Surrogate-model predictions

## HfO2 [Pca21], one Li atom in an interstitial position directly beside Lu on the Hf sublattice
estimated HSE06 results
complex binding energy with E_F at mid-gap: 0.28 eV